The numbers that follow are not calculations or measurements: all are machine-learned estimates of what the specified method would give. Some random noise has been added.

For ScB2(10-11) (aluminium diboride structure) covered first with an amount of O equivalent to 0.25 ML and then with Au(001) (remark: not checked against measurements), the interfacial work of separation expected from ML-estimated r2SCAN is 1.2 J/m2.
According to ML-estimated HSE06, the binding energy (drop in energy from two distant neutral defects to one neutral pair) for SiGe, ordered as zinc blende (the real alloy is random) containing Fe on the Ge sublattice and substitutional vanadium on the Si site as nearest neighbours equals 2.54 eV.
In the case of S on the O sublattice immediately neighbouring the vanadium interstitial in GeO2 (P42/mnm), the binding energy (cost of moving the two defects far apart, all species neutral) from ML-estimated HSE06 is 0.31 eV.
In the case of a film of CuPd(110) on YVO4(100) (zircon structure) with C at 3.4 atoms per nm² at the interface (remark: this method failed a lab check: a work of adhesion's change between two substrates), the interfacial work of separation (both surfaces relaxed, impurity retained by the one that binds it more strongly) from ML-estimated r2SCAN+rVV10 is 0.8 J/m2.
With exchange and correlation described by ML-estimated HSE06, the neutral binding energy (referenced to the two isolated neutral defects, positive if pairing is favoured) for Mg substituting for Ge and an interstitial W atom on neighbouring sites in SiGe (F-43m) is 2.05 eV.
For the relaxed separation work of Al-ended Ti2AlC(0001) (211 MAX structure) covered first with Cl at 0.44 monolayer coverage and then with Ag(111) (remark: this method has passed no lab check, and failed one on pairs that react), ML-estimated r2SCAN+rVV10 yields 0.7 J/m2.
Turning to the W(110)/Sr-ended SrVO3(001) (cubic perovskite structure) interface after the addition of 12.6 atoms/nm² of B (remark: this method has passed no lab check, and failed one on pairs that react), the ML-estimated r2SCAN+rVV10 relaxed separation energy per unit area amounts to about 1.6 J/m2.
Evaluating the energy of segregation (dopant at the optimal interface site minus dopant in the semiconductor) for the NiSi/Ge(111) interface with one O atom in an interstitial position (remark: an idealized interface) with ML-estimated r2SCAN gives -0.92 eV.
The ML-estimated HSE06 value of the defect-pair binding energy for one Au atom in place of a host In atom immediately neighbouring Mg substituting for Zn in crystalline InGaZnO4, with Ga and Zn ordered in rows (remark: all defects neutral) is about 0.39 eV.
ML-estimated HSE06 predicts the pairing energy (isolated neutral defects minus neutral pair, positive if bound) for Ba substituting for Ge directly beside F on the Ge sublattice in SiGe to be about 3.1 eV.
At the ML-estimated HSE06 level, the association energy (energy released on pairing, with all species neutral) for the 1NN complex of Te at a site normally held by Se with the Li_Zn substitutional defect in zinc-blende ZnSe is 0.5 eV.
Going by ML-estimated r2SCAN, the segregation energy per dopant atom for the Pd_i defect at the interface that Ge(110) forms with YSi (CrB type) (remark: an idealized interface) should be about -2.15 eV.
ML-estimated r2SCAN predicts the segregation energy (minimum dopant energy over interface sites minus its energy within the semiconductor) for the Ti_i defect at the interface that Si(110) forms with ZrB12 (remark: an idealized interface) to be -2.38 eV.
[ML-estimated r2SCAN] The separation energy per unit area (after relaxation, impurity kept on the side that minimizes the energy) for Mg(0001) on LiF(110) (rock salt structure) with an amount of Si equivalent to 0.22 ML between them (remark: not checked against measurements) is 0.7 J/m².
Q: What is the ML-estimated HSE06 neutral complex binding energy for O occupying one Si site directly beside H on the Ge sublattice in SiGe? A: 2.5 eV.
In ML-estimated r2SCAN, the separation energy per unit area (after relaxation, impurity kept on the side that minimizes the energy) associated with a film of Ir(111) on BaO-ended cubic perovskite-type BaSnO3(001) with a sheet density of 8.8e14 F atoms per cm² at the interface (remark: not checked against measurements) is 1.08 J/m2.
The ML-estimated r2SCAN result for the segregation energy per atom (most stable interface position minus a position inside the semiconductor) of an interstitial Ni atom at the boundary between Si(111) and a film of Ta2AlC (remark: an idealized interface) is about -1.7 eV.
In the ML-estimated r2SCAN description of substitutional C on the Si site at the junction of amorphous Lu0.8Ti0.2O1.6 and Si(001) (remark: an idealized interface; a learned potential made the glass), the interface segregation energy is about -1.1 eV.
